These calculated values have been blurred a little, so none is exact

monoclinic hafnia (#14), (F_{O}–Si_{Hf}) defect complex
functional: approximate HSE06
binding energy for neutral defects (positive if bound): 1.39 eV

3C-silicon carbide, (Al_{Si}–H_{i}) defect complex
functional: approximate HSE06
remark: Al_Si(0) may not be converged
binding energy for neutral defects (positive if bound): 2.89 eV

GaN (gallium nitride), (F_{N}–O_{N}) defect complex
functional: approximate HSE06
binding energy for F_{N}⁺² + O_{N}⁺¹ -> (F_{N}–O_{N})⁺³ (positive if bound): -0.86 eV